Approximate values: calculated results with some random noise added.

Based on approximate HSE06, the binding energy (positive if they attract) (between neutral defects) for a monovacancy neighboring a substitutional antimony atom in c-Si is estimated at about 1.7 eV.
What does approximate HSE06 give for the binding energy (positive if they attract) (between neutral defects) of interstitial cobalt neighboring a substitutional zinc atom in c-Si? 1.48 eV.
The binding energy (positive if they attract) (between neutral defects) that approximate HSE06 assigns to Cl on S's site next to a vacancy of S in zinc-blende ZnS (F-43m) (remark: the host may rearrange around Cl_S–v_S(0)) is about 0.97 eV.
For Zr on In's site next to Zr on In's site in bixbyite In2O3 (Ia-3), approximate HSE06 gives the binding energy (positive if they attract) (between neutral defects) as about -0.45 eV.
